crystal  space group  system  functional  remark  result
GeO  #11  (001) surface plane  ML-r2SCAN  -  ionization energy 5.0 eV
K2Ba5F12  #166  -  ML-r2SCAN+rVV10  -  effective mass of electrons 0.6 m₀
ordered RuGa0.5Al0.5  #123  (110) surface plane  ML-r2SCAN  -  surface energy 2.2 J/m^2
non-crystalline silicon tungsten oxynitride (Si0.95W0.05O1.225N0.55)  -  -  ML-r2SCAN+rVV10  a learned potential made the glass  formation energy -2.2 eV per atom
non-crystalline silicon calcium oxynitride (Si0.9Ca0.1O0.891N0.672)  -  -  ML-r2SCAN+rVV10  a learned potential made the glass  gravimetric density 2.7 g cm⁻³
C22H20CuV4O6  #2  -  ML-r2SCAN+rVV10  -  effective mass of electrons 19 m₀
BaO(100)/WSe2(0001) junction, coincidence cell 2  -  -  ML-r2SCAN+rVV10  this method failed a lab check  work per unit area to separate the interface into two free surfaces 0.4 J/m^2
RbCuZrSe2Te  #1  -  ML-r2SCAN  without LO-TO splitting  highest-frequency Γ mode without LO–TO splitting 237 cm^-1
UTi2W4C7  #166  -  ML-r2SCAN  -  bare plasma frequency ωpl 2.6 eV
MnAgAuGa  #216  (100) surface plane  ML-r2SCAN  -  work function Φ 4.4 eV
Zr6Sc2Ti3AlN7  #148  -  ML-r2SCAN  -  enthalpy of formation -1.6 eV per atom
Ba3MgRh3F17  #2  -  ML-r2SCAN  -  predicted bandgap energy 1.7 eV